Estimated by a model fitted to DFT

formula & functional & remark & work of separation [J/m²] \\
\hline
Fm-3m La(111) on a R-3m RbNdS2(10-11) substrate & ML-r2SCAN+rVV10 & this method failed a lab check: work of separation & 0.8 \\
Fm-3m Co2FeAl(100) on an I4/mcm Ta2Si(101) substrate & ML-r2SCAN+rVV10 & - & 4.39 \\
Pm-3m RuAl(100) on a P2_13 PdGa(100) substrate & ML-r2SCAN+rVV10 & - & 3.97 \\
P6_3/mmc NiSb(0001) on a Pmn2_1 Ag3AsS4(010) substrate & ML-r2SCAN+rVV10 & this method failed a lab check: work of separation & 2.2 \\
Pm-3m ScPt(110) on a F-43m InSb(110) substrate & ML-r2SCAN+rVV10 & this method failed a lab check: work of separation & 1.57 \\
P4/mmm NbRu(101) on a C2/c Pd5B2(100) substrate & ML-r2SCAN+rVV10 & - & 3.86 \\
P-42_1c Pd4S(001) on a Fm-3m Pb(100) substrate & ML-r2SCAN+rVV10 & - & 2.76 \\
P6_3/mcm Zr5Si3(10-10) on a P2_1/m ZrTe3(10-1) substrate & ML-r2SCAN+rVV10 & - & 2.48 \\
Pm-3m PbTiO3(110) on a F-43m ZnS(110) substrate & ML-r2SCAN+rVV10 & - & 1.33 \\
Cmcm VB(010) on a R-3m Ti8C5(01-12) substrate & ML-r2SCAN+rVV10 & - & 6.07 \\
R-3m KLuS2(10-11) on a C2/m As2Te3(001) substrate & ML-r2SCAN+rVV10 & - & 0.45 \\
Fm-3m Al(110) on a R-3m MgB9N(0001) substrate & ML-r2SCAN+rVV10 & this method failed a lab check: work of separation & 1.97 \\